A fitted model's guesses for known or invented materials.

ML-r2SCAN with hybrid band edges predicts that the a-Nb<sub>0.6</sub>Sc<sub>0.4</sub>O<sub>2.1</sub>–germanium interface (remark: a learned potential made the glass; this method failed a lab check) has an electron tunneling barrier of 1.5 eV.